Estimates, from a fitted model

For each compound: ML-estimated volume per atom V₀ [Å³]; ML-estimated hardness [gigapascals]; ML-estimated room-temperature thermal conductivity [W m⁻¹ K⁻¹]; ML-estimated Debye characteristic temperature [K]
Mg4B11O20Br | 9.05 10.9 8 810
Y1.92La0.08GeAs | 24.2 5.1 5.1 340
FeCr1.84In0.16S4 | 18.05 2.88 2.6 360
Cs2K | 101.4 0.183 23 49
Sr2Tb2CuTe2O12 | 13.30 7.3 2.3 400
Yb8ZnO8 | 14.62 7.6 2.2 350
NaInF4 | 12.60 1.43 2.9 350
KCr4AsO14 | 15.09 3.30 1.9 300
Sn0.34TePb0.66 | 32.6 0.389 1.8 180
P4H7C3Br | 14.02 1.29 2.4 220
CaV0.42W0.58O3 (No. 62) | 11.58 10.5 3.1 500
Ga2H10PtN2Cl2 | 12.61 1.29 1.7 220
GdHg2 | 23.7 1.47 13 170
Rb4Ho3Ag3As12 | 26.5 2.68 3.8 200
ErSb2 | 26.5 2.52 11 220
Y8CdIn2Sb2Se19 | 25.1 2.95 0.65 230
LaCd2Ga3S8 | 23.0 3.24 1.0 260
K2Ca4CdN4 (No. 227) | 19.47 3.76 3.0 350
LiCuV3O9 | 11.96 6.0 2.2 430
CuTe2O2F10 | 14.04 2.64 1.8 230
K3AgF6 | 17.10 1.76 1.6 260
La2MgRuO6 | 12.29 10.3 3.1 430
Ba0.97Sm0.03SnO3 | 13.95 9.6 7.6 510
MnSb4PdSe7S2 | 24.7 1.07 1.0 170
Na4Mg(SnS3)2 | 22.7 2.03 0.9 270
V7H5TaO5Sr | 9.89 8.2 3.8 510
TiCu2SiAg2O7 | 11.90 5.5 1.4 360
KCu2BrCl2 | 24.5 0.76 0.39 170
SnH2C6SO4 | 13.35 2.40 2.0 250
Cs2CuV2O7 | 18.09 4.28 1.7 260
Sr3Zr3Fe2O12 | 13.02 9.5 3.5 530
W4O9 | 11.43 14.4 12 450